Estimated by a model fitted to DFT

[surrogate HSE06] monoclinic HfO2, As_O-H_i pair: binding energy associated with As_O(-1) + H_i(+1) → As_O–H_i(0) = 0.95 eV